Rough figures, taken from calculations and perturbed at random

## alpha-quartz SiO2 (P3221), complex of a vacancy left by a missing O atom and the C_O substitutional defect at nearest-neighbour separation
approximate HSE06 results
remark: C_O–v_O(-1) has rearranged away from the named sites; C_O–v_O(-2) has rearranged away from the named sites
transition level for -1/-2 relative to the VBM: 6.42 eV

## ZnSe (F-43m), Sn migration by the interstitial mechanism, zinc-blende, charge 0
approximate HSE06 results
diffusion barrier (in all three dimensions): 0.66 eV

## wurtzite AlN, B on Al's site next to a vacancy of Al
approximate HSE06 results
remark: B_Al–v_Al can rearrange into a lower defect; v_Al can rearrange into a lower defect
fixed-charge binding energy for B_Al(0) + v_Al(-2) → B_Al–v_Al(-2): 0.29 eV

## 2H-MoS2 (P63/mmc), complex of a Cl_S substitution and Ta on the Mo site
approximate HSE06 results
binding energy (positive if they attract) (Cl_S(+1) + Ta_Mo(-1) → Cl_S–Ta_Mo(0)): 1 eV

## monoclinic HfO2 (P21/c), F_O-La_Hf complex
approximate HSE06 results
energy released by the reaction F_O(+1) + La_Hf(0) → F_O–La_Hf(+1): 0.2 eV

## bixbyite Y2O3, Zn_i^+2
approximate r2SCAN results
diffusion barrier (in all three dimensions): 0.6 eV

## α-Al2O3, Ta interstitial, q = +2, unpaired electrons: 1
approximate r2SCAN results
rate-limiting migration barrier (along [0 0 1]): 2.83 eV

## zinc-blende AlAs, nearest-neighbor pair of a missing As atom and a Te atom occupying an As site
approximate HSE06 results
remark: Te_As–v_As can rearrange into a lower defect
binding energy of the neutral pair: 1.43 eV

## alpha-GaN, calcium on the gallium site paired with sulfur at a nitrogen site
approximate HSE06 results
fixed-charge binding energy (q = 0): 0.58 eV

## zinc-blende InP, complex of substitutional S on the P site and a single In vacancy at nearest-neighbour separation
approximate HSE06 results
remark: S_P–v_In(+1) can rearrange into a lower defect; S_P–v_In can rearrange into a lower defect
+1/0 charge-state transition energy above the VBM: 0.3 eV

## YOF (R-3m), Ta migration by the interstitial mechanism, rhombohedral, charge +2, unpaired electrons: 1
approximate HSE06 results
remark: In r2SCAN the search met a form with two or more host atoms on other elements' sites, 2.2 eV under the path's top
energy barrier for diffusion (excluding formation) (within the (0 0 1) plane): 3.92 eV

## sinoite (Si2N2O), nearest-neighbor pair of a H_i interstitial and a B_Si substitution
approximate HSE06 results
remark: B_Si–H_i(-2) is lower with its parts further apart
binding energy of the complex formed via B_Si(-1) + H_i(-1) → B_Si–H_i(-2): -0.53 eV

## tungstenite (WS2) (P63/mmc), C on S's site next to Re on W's site
approximate HSE06 results
remark: at or just beyond a band edge in HSE06
+1/0 thermodynamic level (from VBM): -0.23 eV

## beta-Ga2O3 (C2/m), F_O-In_Ga complex
approximate HSE06 results
binding energy of the pair in charge state +1: 0.17 eV

## SnO2, Br_int carrying total charge +1, rutile
approximate r2SCAN results
activation energy for migration (along [0 0 1]): 0.6 eV

## InGaZnO4 (P2/m), first-neighbour pair formed by the Ga-on-Zn substitution and a vacancy left by a missing Zn atom, an ordered alloy
approximate HSE06 results
remark: the host may rearrange around Ga_Zn–v_Zn(+2); a lower state of Ga_Zn–v_Zn(+2) may be missing
transition level above valence band (+2/-1): 1.07 eV

## monoclinic ZrO2, interstitially diffusing N, q = +3
approximate r2SCAN results
migration energy (within the (1 0 0) plane): 1.65 eV

## 4H-SiC, nearest-neighbor pair of Ti replacing a Si atom and substitutional P on the Si sublattice
approximate HSE06 results
binding energy for all-neutral constituents: 0.8 eV

## HfZrO4 (Pc), substitutional Ga on the Hf site next to the Y-on-Zr substitution, an ordered alloy
approximate HSE06 results
remark: Ga_Hf–Y_Zr(-4) can rearrange into a lower defect; some electrons of Ga_Hf–Y_Zr(-4) may be the host's own; the host may rearrange around Ga_Hf–Y_Zr(-4)
(-2/-4) level measured from the valence band maximum: 5.49 eV

## fcc Ir, B_i
approximate r2SCAN results
hopping barrier for long-range diffusion (in all three dimensions): 2.42 eV

## diamond cubic Si, Li atom at an interstitial site beside Zn on the Si site
approximate HSE06 results
E_B (neutral): 1.73 eV

## hexagonal La2O3 (P-3m1), Y replacing a La atom next to a La vacancy
approximate HSE06 results
remark: the host may rearrange around Y_La–v_La(-1); the host may rearrange around v_La(-1)
binding energy (positive if they attract) (Y_La(0) + v_La(-1) → Y_La–v_La(-1)): 0.36 eV

## diamond-cubic Ge (Fd-3m), 1NN complex of Sb substituting for Ge with a single Sb atom replacing Ge
approximate HSE06 results
E(+2/0) − E_VBM: 0.71 eV

## zircon (ZrSiO4), P on Si's site next to Y on Zr's site
approximate HSE06 results
energy of the 0/-2 transition above the valence band top: 5.1 eV